Estimates, from a fitted model

Columns: ML-estimated Debye temperature [K]; ML-estimated highest optical phonon frequency [cm⁻¹]; ML-estimated tensile modulus [GPa]
K2ZnO2 310, 570, 51
ScI3 130, 250, 23.5
BaSr3Fe2Sn3As8 230, 270, 68
ZrZnPt 250, 230, 127
AlInO3 610, 730, 268
AlEr6Te2 210, 230, 82
B0.25Te0.75 160, 620, 31.6
ZrNi4Ge12 380, 280, 164
In0.3Sc0.7VO4 460, 940, 119
LaNi2Ge0.24As1.76 320, 250, 143
Y3Co5O12 560, 710, 230
Ca3Co2(SiO4)3 730, 950, 239
Sr2Cu3O7Tm 430, 610, 168
Nb0.76Mo0.24 (space group Im-3m, no. 229) 300, 240, 126
NaCeCoSbAs 220, 270, 71
CeGaCu 240, 210, 84
Tm2Ni12As7 340, 300, 160
Ce0.52Nd0.48O1.85 430, 540, 202
Eu2Fe2AgAs3 230, 240, 85
AuSe2S 150, 360, 31.9
CeAl2Rh2 260, 350, 110
VSbRh 290, 250, 131
Sc0.94Ti0.06 350, 240, 76
Zr2Al0.6Bi0.4C 430, 560, 210
Sn0.8In0.2O 300, 570, 72
Lu0.55Sc0.45CuSi 390, 350, 170
BaSbCuTe3 170, 180, 41.7
SrNdCrFe2O7 480, 720, 200
ZrVTiHfO 340, 480, 197
SbScAu 240, 210, 102
ZnMn2Sb2 230, 210, 64
NiSb4 220, 200, 90